Properties predicted by machine learning for materials that may not exist (not simulated directly):

Q: What does ML-r²SCANh give for GeO$_{20}$Sr$_{15}$Zn$_{4}$ [P1]?
A: The predicted electronic band gap is 3.33 eV.

Task: estimate the ML-r²SCAN+rVV10 result for bilayer Sc$_{2}$Te$_{5}$ (remark: this method failed a lab check).
Answer: interfacial work of separation 0.379 J m-2

Task: estimate the ML-HSE result for AgKSe$_{4}$Y$_{2}$ [Cmcm].
Answer: predicted electronic band gap 1.95 eV

Task: estimate the ML-r²SCAN result for B$_{2}$PtRh$_{4}$ [Ima2].
Answer: predicted electronic band gap 0.00 eV